Surrogate-model predictions

ML-HSE06 run on Hf0.5Zr0.5O2 in hafnia's polar orthorhombic form, with Hf and Zr in alternate (001) planes, tantalum atom occupying a hafnium site beside a Re_Zr substitution (remark: shallow levels aren't counted) finished: ε(+3/+2) − E_V = 2.65 eV
estimated HSE06 run on argutite (GeO2), Sr_Ge-Li_i complex (remark: shallow levels aren't counted) finished: transition level above valence band (+1/0) = 0.83 eV